ML-r²SCAN+rVV10 gives one oxygen and one selenium atom with their lattice sites swapped in monoclinic SeO₂ (C2/c, monoclinic) (charge: 0) a close anti-site pair energy of 4.29 eV.

ML-r²SCAN+rVV10 gives rhombohedral SrMgSbI (R3̄m, rhombohedral) an effective hole mass of 1.10 m₀.

ML-r²SCAN+rVV10 gives monoclinic Si₂TeO₃ (001) (P2₁, monoclinic) an ionization potential (IP) of 5.95 eV.

ML-r²SCAN+rVV10 predicts that potassium magnesium fluoride (100) [Pm3̄m] on an AlGaN₂(100) [Pmc2₁] [wurtzite (11-20)] substrate (remark: this method failed a lab check) has a work of interfacial separation of 1.89 J/m2.

ML-r²SCAN predicts that trigonal BaPtTeO₆ (P3m1, trigonal) (300 K) has a monoisotopic lattice thermal conductivity of 8.0 W/(m K).

ML-r²SCAN+rVV10 gives orthorhombic Cs-Hg-Bi compound CsHg₃Bi (111) (Cmcm, orthorhombic) a workfunction of 3.30 eV.

ML-r²SCAN+rVV10 with HSE06 band edges predicts that RbNdSe₂(0001) [R3̄m] grown on tin selenide (100) [Pnma] (remark: 4f levels left out) has a hole barrier from the film into the substrate of 0.94 eV.

ML-r²SCAN gives amorphous Ga₀.₁₈Si₀.₁₄Se₀.₆₈ (remark: a learned potential made the glass) a static relative permittivity of 8.5.

ML-r²SCAN+rVV10 with HSE06 band edges gives V_{Se} in monoclinic platinum selenide (PtSe₂) (C2/c, monoclinic) (in the growth limit that most favours this defect) (remark: further charges may be stable) a defect formation energy at mid-gap of 1.78 eV.

ML-r²SCAN+D3 predicts that amorphous Si25Te65Ge10 (remark: a learned potential made the glass) has a ΔE_form of 0.02 eV per atom.

ML-r²SCAN with HSE06 band edges gives a V₃Rh contact on silicon(111) (remark: this method failed a lab check) a Schottky barrier to the conduction band of 0.52 eV.

ML-r²SCAN+rVV10 with HSE06 band edges gives 1L molybdenum ditelluride supported on rhenium(101̄0) (remark: this method failed a lab check) a Schottky barrier to the conduction band of 0.69 eV.

ML-r²SCAN+U predicts that triclinic Hf₂HSeO₆ (P1, triclinic) has a m_e* of 3.8 m₀.

ML-r²SCAN with HSE06's shift gives amorphous Al36Ba36B28 oxide (remark: a learned potential made the glass; this method failed a lab check) an estimated Tauc optical gap of 5.58 eV.

ML-HSE06 with spin–orbit coupling predicts that GaAs₀.₃₁₂₅Sb₀.₆₈₇₅/In₀.₁₈₇₅Al₀.₈₁₂₅As₀.₂₅Sb₀.₇₅ on InAs(110) (remark: this method failed a lab check) has a hole barrier from the first layer into the second layer of 0.37 eV.

ML-r²SCAN+rVV10 with HSE06 band edges gives cobalt monosilicide (100) [P2₁3]/magnesium aluminate (100) [Fd3̄m] (remark: this method failed a lab check) a Schottky barrier to the conduction band of 3.14 eV.

ML-r²SCAN+rVV10 with HSE06 band edges gives C2/m CoGe(110) on Cmcm Ta3N5(001) (remark: this method failed a lab check) a Schottky barrier to the conduction band of 0.44 eV.

ML-r²SCAN+rVV10 with HSE06 band edges predicts that Pnma ZrGe(110) on Pnma YScO3(001) (remark: this method failed a lab check) has a Schottky barrier to the conduction band of 2.69 eV.

ML-r²SCAN predicts that a dilute Bi dopant in cubic Ni (P4₁32, cubic) has an enthalpy of solution from the pure element of 1.69 eV.

ML-r²SCAN gives the (011̄5) surface of rhombohedral yttrium scandium carbide (YSc₃C₃) (R3c, rhombohedral) a surface energy γ of 1.73 J/m2.

ML-r²SCAN gives the (102) surface of tetragonal calcium barium zinc oxide (CaBaZn₂O₄) (I4̄2m, tetragonal) an ionization potential (IP) of 4.13 eV.

ML-PBEsol predicts that the (100) surface of orthorhombic iridium oxide (Ir₄O) (Cmce, orthorhombic) has a workfunction of 5.93 eV.

ML-r²SCAN+rVV10 predicts that amorphous Sn₀.₁₄Ge₀.₅₃Se₀.₃₃ (remark: a learned potential made the glass) has a density of 5.25 g/cm3.

ML-RPBE gives the (101) surface of tetragonal potassium sodium niobium oxide (K₂NaNbO₄) (I4̄, tetragonal) an energy of oxygen adsorption with the revised Perdew–Burke–Ernzerhof (RPBE) functional of 2.59 eV.

ML-HSE06 with spin-orbit coupling where it matters, averaged at 300 K, over all directions predicts that Cs2HfS4 (Cmcm) has a ⟨m_h*⟩ (HSE06) of 1.41 m₀.

ML-r²SCAN gives TlGdP2S6 (P21) a bulk elastic modulus of 25.3 GPa.

ML-r²SCAN+rVV10 predicts that amorphous Sn₀.₅₁Si₀.₂₂Al₀.₁₇Ga₀.₁O₁.₈₆₅ (remark: a learned potential made the glass) has a density of 5.02 g/cm3.

ML-r²SCAN predicts that neutral V_{Ca} in orthorhombic calcium titanium oxide (CaTiO₃) (P222₁, orthorhombic) (in the calcium-rich limit) has a defect formation enthalpy ΔH_f of 9.67 eV.

ML-HSE06 gives Ba2SiRuO6 (R3m) an estimated band gap of 1.72 eV.

ML-r²SCAN predicts that Pr4Cu3Bi8 (P-4m2) has a bulk elastic modulus of 62 GPa.

ML-r²SCAN+U predicts that triclinic MnMoO₃(SeO₃)·H₂O (P1̄, triclinic) has a m_e* of 5.8 m₀.

ML-r²SCAN predicts that hexagonal Sn-Au-In compound SnAu₈In₂ (P6₃/mmc, hexagonal) has a Drude plasma energy ħΩ_p of 5.64 eV.